Surrogate-model predictions (not calculations).

We ran ML-DFT-r2SCAN on the (001) surface of Gd3AuO6 [P-1] and found that its IP is 5.9 eV.
We ran ML-DFT-r2SCAN on a (130)-oriented BaGa<sub>2</sub>O<sub>4</sub> surface [No. 63] and found that its IP is 4.8 eV.
When a (100)-oriented Ba<sub>2</sub>GeO<sub>3</sub> surface [No. 198] is calculated with ML-r²SCAN+rVV10, the IP is 3.2 eV.
We ran ML-r²SCAN+U+rVV10 on the (120) surface of Mg3PO4 [Pmn21] and found that its IP is 3.8 eV.
We ran ML-DFT-r2SCAN on In1 P1 Se3 Zn3(11-20) surface [R3m, #160] and found that its IP is 5.7 eV.
When the (001) surface of Fr3RbPt2BiSb3 [Pm] is calculated with ML-r²SCAN+rVV10, the IP is 2.2 eV.
We ran ML-DFT-r2SCAN on a (11-20)-oriented SrGaSnH surface [No. 156] and found that its IP is 4.1 eV.
When the (011) surface of In2SiO5 [P-1] is calculated with ML-DFT-r2SCAN, the IP is 7.0 eV.
We ran ML-DFT-r2SCAN on a (11-20)-oriented K<sub>4</sub>Cd<sub>7</sub>Sn<sub>6</sub>As<sub>10</sub> surface [No. 161] and found that its IP is 3.9 eV.
When a (10-11)-oriented AcTeF surface [No. 166] is calculated with ML-DFT-r2SCAN, the IP is 5.1 eV.
We ran ML-r²SCAN+rVV10 on a (010)-oriented Gd(C<sub>6</sub>H<sub>4</sub>O<sub>3</sub>Ta)(SO<sub>4</sub>)·2H<sub>2</sub>O surface [No. 2] and found that its IP is 6.5 eV.
We ran ML-DFT-PBEsol on the (011) surface of NaSrBeAlS4 [Pc] and found that its IP is 5.2 eV.
We ran ML-r²SCAN+U+rVV10 on a (1-10)-oriented V<sub>2</sub>Cr<sub>2</sub>O<sub>11</sub> surface [No. 2] and found that its IP is 8.6 eV.
When the (10-1) surface of SrTaO2N [P21] is calculated with ML-DFT-r2SCAN, the IP is 5.0 eV.
We ran ML-r²SCAN+rVV10 on a (31-1)-oriented ordered CaTe<sub>0.25</sub>S<sub>0.75</sub> surface [No. 12] and found that its IP is 4.6 eV.
When the (31-1) surface of WO(P2O7) [C2/m] is calculated with ML-r²SCAN+rVV10, the IP is 8.3 eV.
When a (010)-oriented AgAlGe<sub>2</sub>P<sub>4</sub> surface [No. 7] is calculated with ML-r²SCAN+rVV10, the IP is 5.4 eV.
When a (10-2)-oriented Ru<sub>2</sub>PbS<sub>2</sub>O<sub>6</sub> surface [No. 11] is calculated with ML-r²SCAN+U+rVV10, the IP is 4.8 eV.
We ran ML-DFT-r2SCAN on a (210)-oriented Bi<sub>6</sub>MoO<sub>12</sub> surface [No. 4] and found that its IP is 5.5 eV.
When the (100) surface of SnC6P2H18Cl4 [P21/c] is calculated with ML-DFT-r2SCAN, the IP is 6.5 eV.
We ran ML-DFT-r2SCAN on K1 P3 Zn4(100) surface [Cmcm, #63] and found that its IP is 3.8 eV.
We ran ML-DFT-r2SCAN on a (201)-oriented SeTa<sub>2</sub>O<sub>6</sub> surface [No. 62] and found that its IP is 6.7 eV.
When the (100) surface of K2MgZrTe4O16 [C2/m] is calculated with ML-r²SCAN+rVV10, the IP is 6.0 eV.
We ran ML-r²SCAN+U on the (01-12) surface of Al4Mo2O9 [P-3c1] and found that its IP is 5.2 eV.
We ran ML-r²SCAN+rVV10 on a (11-20)-oriented MgZnLuAlSe<sub>5</sub> surface [No. 160] and found that its IP is 5.6 eV.
We ran ML-DFT-r2SCAN on a (010)-oriented La<sub>5</sub>Si<sub>3</sub>N<sub>9</sub> surface [No. 64] and found that its IP is 2.4 eV.
We ran ML-DFT-r2SCAN on the (110) surface of Mg2TeS [P-4m2] and found that its IP is 6.1 eV.
When a (10-10)-oriented MnIn<sub>2</sub>SnO<sub>6</sub> surface [No. 146] is calculated with ML-DFT-r2SCAN, the IP is 5.1 eV.
When the (001) surface of ZnAl3O5 [P21/c] is calculated with ML-DFT-r2SCAN, the IP is 5.0 eV.
We ran ML-DFT-r2SCAN on a (101)-oriented K<sub>2</sub>LaBr<sub>5</sub> surface [No. 62] and found that its IP is 6.5 eV.
We ran ML-DFT-r2SCAN on a (01-11)-oriented SrCa<sub>2</sub>Sb<sub>2</sub> surface [No. 164] and found that its IP is 3.8 eV.
We ran ML-r²SCAN+rVV10 on a (100)-oriented ordered SnS<sub>0.5</sub>Se<sub>0.5</sub> surface [No. 14] and found that its IP is 4.8 eV.